Within ML-DFT (r2SCAN), Cu3W2O9 in Pnma is found to have a hole mass of 17 m0.
TiOS in #198 was studied in ML-DFT (r2SCAN), where its estimated E_gap equals 1.7 eV.
the cubic RbF (100)/cubic BN (100) heterointerface was studied in ML-r2SCAN+rVV10 with HSE06 band edges, where its band offset VBM(RbF) − VBM(BN) equals -4.4 eV.
The (110) surface of Hf₂Ge in #140 was studied in an ML model of the study of adsorption in HSE06 (starting from r2SCAN's structures), where its ΔE_H* (HSE06) equals -1.1 eV.
the AlAsSb (Sb fraction 0.8125)/InAlAs (In fraction 0.5625) interface, strained to InAs (001) was studied in ML-HSE06 with spin–orbit coupling (remark: this method failed a lab check), where its band offset VBM(AlAs₀.₁₈₇₅Sb₀.₈₁₂₅) − VBM(In₀.₅₆₂₅Al₀.₄₃₇₅As) equals 0.2 eV.
Within an ML model of a dielectric-dependent hybrid with spin–orbit coupling, the Ca₀.₅Pb₀.₅SnO₃/NaTaO₃ interface, strained to LaScO₃ (001) (remark: this method failed a lab check) is found to have a band offset VBM(Ca₀.₅Pb₀.₅SnO₃) − VBM(NaTaO₃) of 0.6 eV.
Ba2ZnH6 in P2 was studied in ML-hybrid DFT (HSE06), where its estimated E_gap equals 3.3 eV.
amorphous Al73Si27 oxynitride with 12% N was studied in ML-r2SCAN+rVV10 (remark: a learned potential made the glass), where its tensile modulus equals 146 GPa.
crystalline Cd on amorphous HfO2 was studied in ML-DFT (r2SCAN) (remark: a learned potential made the glass), where its work of separation W_sep without relaxation equals 0.4 J/m2.
F-43m GaSb(111)A on P4/nmm LaOF(101) was studied in ML-r2SCAN+rVV10 with HSE06 band edges, where its band offset VBM(GaSb) − VBM(LaOF) equals 3.9 eV.
Within ML-r2SCAN+U, low-temperature NaTiSi₂O₆ pyroxene is found to have an electron effective mass m* of 15 m0.
CdTi₂O₅ in #63 was studied in ML-DFT (r2SCAN) (remark: without LO-TO splitting), where its highest phonon wavenumber at q = 0 (without LO–TO splitting) equals 829 cm^-1.
Within ML-r2SCAN+rVV10, Sr₂HfSe₄ in #55 is found to have a bulk modulus B of 51 GPa.
the monoclinic Y₂SiO₅ (101̄)/rhombohedral GeTe (112̄0) heterointerface was studied in ML-r2SCAN+rVV10 with HSE06 band edges, where its band offset VBM(Y₂SiO₅) − VBM(GeTe) equals -4.0 eV.
The (100) surface of KGdP₂O₇·2H₂O in #14 (from the bulk band edges) was studied in ML-hybrid DFT (HSE06), where its VBM depth below vacuum equals 7.9 eV.
Within ML-DFT (r2SCAN), Ti₆CuSn₂ in #12 is found to have a bulk modulus B of 118 GPa.